These calculated values have been blurred a little, so none is exact

Within approximate HSE06, the O vacancy in sinoite (Si2N2O) is found to have a 0/-1 charge-state transition energy above the VBM of 5.32 eV.